- HfSe$_{2}$ [R$\bar{3}$m, #166], Hf-site vanadium: ML-r2SCAN+rVV10 with HSE06 band edges (remark: further charges may be stable) (−/0) charge transition level below the CBM 0.84 eV
- Sr$_{4}$SiN$_{4}$ [P2$_{1}$/c, #14]: ML-DFT (r2SCAN) Θ$_{D}$ from the first moment of the phonon DOS 582 K